orthorhombic FeSe2(010) on cuprite Cu2O(110) was studied in ML-r2SCAN+rVV10 (remark: this method failed a lab check), where its ideal work of separation equals 1.15 J m⁻².
Within ML-r2SCAN+rVV10, Fd-3m LaMg2(111) on Fd-3m B(111) (remark: this method failed a lab check) is found to have an ideal work of separation of 4.22 J m⁻².
tetragonal AlInP2(001) [zincblende (100)] on TaN(10-11) [P-62m] was studied in ML-r2SCAN+rVV10 (remark: this method failed a lab check), where its ideal work of separation equals 1.74 J m⁻².
trigonal BaSb2O6(10-11) on orthorhombic Sc2Se3(001) was studied in ML-r2SCAN+rVV10 (remark: this method failed a lab check), where its ideal work of separation equals 1.03 J m⁻².
cubic CaO(100) on cubic PbSe(100) was studied in ML-r2SCAN+rVV10 (remark: this method failed a lab check), where its ideal work of separation equals 0.54 J m⁻².
Fm-3m Au(111) on C2/c Y2SiO5(10-1) was studied in ML-r2SCAN+rVV10 (remark: this method failed a lab check), where its ideal work of separation equals 0.73 J m⁻².
Within ML-r2SCAN+rVV10, Pbcn W2C(101) on P-3c1 Mg4Ta2O9(0001) (remark: this method failed a lab check) is found to have an ideal work of separation of 1.85 J m⁻².
cubic Ge(100) on orthorhombic CdP2(100) was studied in ML-r2SCAN+rVV10 (remark: this method failed a lab check), where its ideal work of separation equals 1.04 J m⁻².